| formula | theory | remark | conduction band discontinuity (insulator relative to the semiconductor) [eV] |
|---|---|---|---|
| GaN covered by a-Y2Ti2O7 | ML-r2SCAN with hybrid band edges | a learned potential made the glass; this method failed a lab check | 1.05 |
| InGaAs2 covered by a-Y0.9Ti0.1O1.55 | ML-r2SCAN with hybrid band edges | a learned potential made the glass; this method failed a lab check | 2.63 |
| monolayer WSe2 covered by a-Hf0.7Ga0.3O1.85 | ML-r2SCAN with hybrid band edges | a learned potential made the glass; this method failed a lab check | 1.13 |
| amorphous Al0.7B0.3O0.91N0.39 on 4H-SiC | ML-r2SCAN with hybrid band edges | a learned potential made the glass; this method failed a lab check | 1.29 |
| amorphous Zr0.6Hf0.4O1.22N0.52 on monolayer MoTe2 | ML-r2SCAN with hybrid band edges | a learned potential made the glass; this method failed a lab check | 1.13 |
| 4H-SiC covered by a-Al0.9Y0.1O1.09N0.27 | ML-r2SCAN with hybrid band edges | a learned potential made the glass; this method failed a lab check | 0.68 |
| SiGe covered by a-Tb2O3 | ML-r2SCAN with hybrid band edges | a learned potential made the glass; this method failed a lab check; 4f levels left out | 1.81 |
| GaN covered by a-Sc0.7Gd0.3O1.5 | ML-r2SCAN with hybrid band edges | a learned potential made the glass; this method failed a lab check | 1.65 |
| GaN covered by a-SrRuO3 | ML-r2SCAN with hybrid band edges | a learned potential made the glass; this method failed a lab check | 1.02 |
| amorphous Ti0.6Al0.4O1.8 on GaN | ML-r2SCAN with hybrid band edges | a learned potential made the glass; this method failed a lab check | 1.09 |
| monolayer WS2 covered by a-Ta0.7Si0.3O2.35 | ML-r2SCAN with hybrid band edges | a learned potential made the glass; this method failed a lab check | 0.77 |
| Si covered by a-Be0.6Si0.4O1.4 | ML-r2SCAN with hybrid band edges | a learned potential made the glass; this method failed a lab check | 2.65 |
| SiGe covered by a-Hf0.7Mn0.3Se1.7 | ML-r2SCAN with hybrid band edges | a learned potential made the glass; this method failed a lab check | 1.17 |
| amorphous B2Ge2O7 on GaN | ML-r2SCAN with hybrid band edges | a learned potential made the glass; this method failed a lab check | 2.39 |
| 4H-SiC covered by a-Nb0.8Hf0.2O2.06N0.23 | ML-r2SCAN with hybrid band edges | a learned potential made the glass; this method failed a lab check | -0.36 |
| GaN covered by a-Si0.8La0.2O1.9 | ML-r2SCAN with hybrid band edges | a learned potential made the glass; this method failed a lab check | 3.59 |
| InGaAs2 covered by a-Al0.6B0.4O1.5 | ML-r2SCAN with hybrid band edges | a learned potential made the glass; this method failed a lab check | 3.95 |
| monolayer WS2 covered by a-Y0.7P0.3O1.8 | ML-r2SCAN with hybrid band edges | a learned potential made the glass; this method failed a lab check | 3.13 |
| GaSb covered by a-TiO2 | ML-r2SCAN with hybrid band edges | a learned potential made the glass; this method failed a lab check | 0.72 |
| InGaAs2 covered by a-Al0.6Ta0.4O1.9 | ML-r2SCAN with hybrid band edges, after melting in r2SCAN | this method failed a lab check | 2.67 |
| GaAs covered by a-In0.7B0.3O1.09N0.27 | ML-r2SCAN with hybrid band edges | a learned potential made the glass; this method failed a lab check | -0.60 |
| amorphous Si0.8Al0.2O1.9 on GaN | ML-r2SCAN with hybrid band edges | a learned potential made the glass; this method failed a lab check | 4.00 |
| Si covered by a-Hf0.9Be0.1O1.9 | ML-r2SCAN with hybrid band edges | a learned potential made the glass; this method failed a lab check | 1.58 |
| amorphous YSmO3 on Si | ML-r2SCAN with hybrid band edges | a learned potential made the glass; this method failed a lab check; 4f levels left out | 1.58 |